Crystal	Functional	Remark	Effective work function [eV]
a-HfO2 with a largely disordered Ti3Sc overlayer	ML-r2SCAN meta-GGA	a learned potential made the glass; this method failed a lab check	3.51
a-Al2O3 with a crystalline Al3ZrN4 overlayer	ML-r2SCAN meta-GGA	a learned potential made the glass; this method failed a lab check	3.22
a-Al2O3 with a crystalline ZrIr overlayer	ML-r2SCAN meta-GGA	a learned potential made the glass; this method failed a lab check	3.90
a-HfSiO4 with a largely disordered LuPt overlayer, interfacial oxygen 2 nm⁻²	ML-r2SCAN meta-GGA	a learned potential made the glass; this method failed a lab check	3.88